At the ML-r2SCAN+U level, the (11-20) surface of SrPdF6 [R-3m] (from the bulk band edges) shows an E_vac − E_VBM of 9.48 eV.
At the ML-HSE06 hybrid DFT level, a N substitutional on O in Zn3O(SO4)2 [P2_1/m] (remark: further charges may be stable) shows a transition level ε(1-/0) measured from the VBM of 1.78 eV.